AlInO4Zn [Cmcm], fluorine substituting for oxygen (F_{O}), growth conditions most conducive to defect formation by ML-r2SCAN with HSE06 band edges (remark: further charges may be stable) → formation energy with Fermi level in mid gap -0.63 eV
Mg2N3V [Cmc2_1], oxygen substituting for nitrogen (O_{N}), growth conditions most conducive to defect formation by ML-r2SCAN with HSE06 band edges (remark: further charges may be stable) → formation energy with Fermi level in mid gap 0.15 eV
BAs [F-43m], Be on B's site, in the growth that favours it most by ML-r2SCAN with HSE06 band edges (remark: further charges may be stable) → formation energy with Fermi level in mid gap 0.30 eV
BaHfO9Si3 [P-6c2], manganese substituting for silicon (Mn_{Si}), growth conditions most conducive to defect formation by ML-r2SCAN with HSE06 band edges (remark: further charges may be stable) → formation energy with Fermi level in mid gap 1.26 eV